| crystal | symmetry | functional | result |
|---|---|---|---|
| orthorhombic AsCdNa(170) | Cmcm, #63 | ML-r2SCAN | ionisation energy 3.68 eV |
| Y15Cr2N15 | Cm | ML-r²SCAN, quasi-harmonic to first order | average linear CTE at 300 K (r2SCAN) 7.7 ppm/°C |